{"formula": "junction between PbTiO3 and CaZrO3, coherently strained to (001)-oriented GdScO3", "xc": "an ML model of a dielectric-dependent hybrid with spin–orbit coupling", "remark": "this method failed a lab check", "conduction band step from PbTiO3 to CaZrO3 [eV]": 2.31}
{"formula": "β-Al1.25Ga0.75O3/β-Al0.75Ga1.25O3 on β-In0.25Ga1.75O3(−201)", "xc": "an ML model of a dielectric-dependent hybrid with spin–orbit coupling", "remark": "this method failed a lab check", "conduction band step from β-Al1.25Ga0.75O3 to β-Al0.75Ga1.25O3 [eV]": -0.43}
{"formula": "KTaO3/Sr0.5Pb0.5SnO3 on SrTiO3(001)", "xc": "an ML model of a dielectric-dependent hybrid with spin–orbit coupling", "remark": "this method failed a lab check", "conduction band step from KTaO3 to Sr0.5Pb0.5SnO3 [eV]": 0.39}
{"formula": "junction between KTa0.5Nb0.5O3 and Sr0.5Pb0.5TiO3, coherently strained to (001)-oriented SrTiO3", "xc": "an ML model of a dielectric-dependent hybrid with spin–orbit coupling", "remark": "this method failed a lab check", "conduction band step from KTa0.5Nb0.5O3 to Sr0.5Pb0.5TiO3 [eV]": 0.37}
{"formula": "junction between CaSnO3 and KTa0.75Nb0.25O3, coherently strained to (001)-oriented LSAT", "xc": "an ML model of a dielectric-dependent hybrid with spin–orbit coupling", "remark": "this method failed a lab check", "conduction band step from CaSnO3 to KTa0.75Nb0.25O3 [eV]": -1.23}
{"formula": "NaSbO3/Ba0.5Sr0.5HfO3 on NdScO3(001)", "xc": "an ML model of a dielectric-dependent hybrid with spin–orbit coupling", "remark": "this method failed a lab check", "conduction band step from NaSbO3 to Ba0.5Sr0.5HfO3 [eV]": 3.32}
{"formula": "LaInO3/NaSbO3 on NaNbO3(001)", "xc": "an ML model of a dielectric-dependent hybrid with spin–orbit coupling", "remark": "this method failed a lab check", "conduction band step from LaInO3 to NaSbO3 [eV]": -2.64}
{"formula": "SrZr0.25Sn0.75O3/BaGeO3 on SrTiO3(001)", "xc": "an ML model of a dielectric-dependent hybrid with spin–orbit coupling", "remark": "this method failed a lab check", "conduction band step from SrZr0.25Sn0.75O3 to BaGeO3 [eV]": -3.23}